Estimates for ideal, clean interfaces

compound & functional & remark & work of separation [J/m²] \\
\hline
body-centered cubic W(100) on top of tetragonal Rb$_{2}$CaH$_{4}$(001) & ML-estimated r2SCAN+rVV10 & this method failed a lab check: work of separation & 0.76 \\